Estimates for ideal, clean interfaces

LaSn3 (110) on a PrH2 (111) substrate; ML-predicted r²SCAN+rVV10; separation work: 1.32 J/m^2
HfGe2 (001) on a Hf5Te4 (110) substrate; ML-predicted r²SCAN+rVV10; separation work: 1.73 J/m^2
Ru (10-10) on a BP (110) substrate; ML-predicted r²SCAN+rVV10 (remark: this method failed a lab check: work of separation); separation work: 3.75 J/m^2
Sr(001) on Ti-ended Ti3AlC2(0001) (312 MAX structure); ML-predicted r²SCAN+rVV10 (remark: this method has passed no lab check, and failed one on pairs that react); ideal work of separation (W_sep): 1.6 J/m^2
K (110) coating on OsO2 (101); ML-predicted r²SCAN+rVV10 (remark: this method has passed no lab check, and failed one on pairs that react); ideal work of separation (W_sep): 1.16 J/m^2
Gd2BiO2 (103) on a Hf2Ge (101) substrate; ML-predicted r²SCAN+rVV10; separation work: 2.04 J/m^2
I4/mmm TiH2(101) on I4/m Nb4N5(100); ML-predicted r²SCAN+rVV10; separation work: 2.03 J/m^2
Ni (001) coating on Ta3N5 (011); ML-predicted r²SCAN+rVV10 (remark: this method failed its lab check); ideal work of separation (W_sep): 2.39 J/m^2
Fm-3m Yb(100) on P-6m2 WC(10-10); ML-predicted r²SCAN+rVV10; separation work: 2.89 J/m^2
Ba2ZnN2 (110) on a Ge (100) substrate; ML-predicted r²SCAN+rVV10; separation work: 1.25 J/m^2
TaB2 (10-11) on a Ni3Se2 (10-11) substrate; ML-predicted r²SCAN+rVV10; separation work: 1.81 J/m^2
NiB (110) on a MoN (10-11) substrate; ML-predicted r²SCAN+rVV10; separation work: 3.78 J/m^2
RuAl(110) on MoN-ended MoN(11−20) (δ-MoN structure); ML-predicted r²SCAN+rVV10 (remark: this method has passed no lab check, and failed one on pairs that react); ideal work of separation (W_sep): 3.85 J/m^2
R-3m RbDyO2(10-14) on R-3c PrAlO3(11-20); ML-predicted r²SCAN+rVV10; separation work: 1.18 J/m^2
HoTl (111) on an YAg (111) substrate; ML-predicted r²SCAN+rVV10; separation work: 2.62 J/m^2
TiAl (001) on a Ba3As2O8 (01-15) substrate; ML-predicted r²SCAN+rVV10 (remark: this method failed a lab check: work of separation); separation work: 2.36 J/m^2
In (110) on a TmMg (100) substrate; ML-predicted r²SCAN+rVV10; separation work: 2.37 J/m^2
MgAu (111) on a Sn (110) substrate; ML-predicted r²SCAN+rVV10; separation work: 1.56 J/m^2
Pm-3m ErMg(110) on Pm-3m TbHg(111); ML-predicted r²SCAN+rVV10; separation work: 2.16 J/m^2
PtSe2 (0001) on a Nb5B6 (010) substrate; ML-predicted r²SCAN+rVV10; separation work: 2.37 J/m^2
TmIn3 (111) on a CuAl2 (110) substrate; ML-predicted r²SCAN+rVV10; separation work: 1.89 J/m^2
YZn (110) on a Co2MnSi (110) substrate; ML-predicted r²SCAN+rVV10; separation work: 3.12 J/m^2
CoSi2 (110) on a SiC2N4 (110) substrate; ML-predicted r²SCAN+rVV10 (remark: this method failed a lab check: work of separation); separation work: 0.75 J/m^2
CoSi (100) on a VNi3 (001) substrate; ML-predicted r²SCAN+rVV10; separation work: 4.49 J/m^2
Ti3O (10-10) on a RhF3 (01-12) substrate; ML-predicted r²SCAN+rVV10 (remark: this method failed a lab check: work of separation); separation work: 6.01 J/m^2
Pm-3m MgPd(100) on I4/mcm W2B(101); ML-predicted r²SCAN+rVV10; separation work: 3.91 J/m^2
Sn (100) on a TiGe2 (111) substrate; ML-predicted r²SCAN+rVV10; separation work: 1.11 J/m^2
Hf3Te2 (001) on a triclinic HfZrO4 (101) [baddeleyite (-101)] substrate; ML-predicted r²SCAN+rVV10 (remark: this method failed a lab check: work of separation); separation work: 0.37 J/m^2
Ca (110) on a Co2FeAl (100) substrate; ML-predicted r²SCAN+rVV10; separation work: 2.68 J/m^2
Er (0001) on a CaCd2P2 (0001) substrate; ML-predicted r²SCAN+rVV10 (remark: this method failed a lab check: work of separation); separation work: 2 J/m^2
ThSe (100) on a ScVO4 (110) substrate; ML-predicted r²SCAN+rVV10 (remark: this method failed a lab check: work of separation); separation work: 1.66 J/m^2
TiAl (001) on a ScS (100) substrate; ML-predicted r²SCAN+rVV10; separation work: 2.25 J/m^2